Estimates, from a fitted model

Columns: ML-estimated lattice parameter a [nm]; ML-estimated heat of formation [eV/atom]; ML-estimated shear modulus [GPa]
FeTeWO6 [P42/mnm] is 0.547 -1.68 37
Cs2OsCl6 [Fm-3m] is 1.05 -1.49 6.0
Zr5Al1.89Si1.11 [P63/mcm] is 0.81 -0.67 71
LiNa0.99Ag0.01SO4 [P31c] is 0.79 -2.08 22
Y3Bi5O12 [Ia-3d] is 1.18 -2.27 45
YAl3Au [I4mm] is 0.430 -0.65 50
Zn8Ni5 [I-43m] is 0.70 -0.25 55
Sr3CaV2O9 [P-3m1] is 0.607 -3.08 43
Zr2InFe2 [P4/mbm] is 0.67 -0.31 58
Cu0.76V0.24Se [P63/mmc] is 0.554 -0.50 21
Bi3.79O2.78Se0.22 [R-3m] is 0.461 -0.84 24
Y3CoInSe7 [P63] is 1.00 -1.48 26
O2PPrSi [P63/mcm] is 0.608 -2.64 53
LaRb2AgF6 [P4/nbm] is 0.76 -3.12 14
Ni3Si3Co2 [P42/nnm] is 0.536 -0.48 90
NbVC2 [Fm-3m] is 0.417 -0.62 210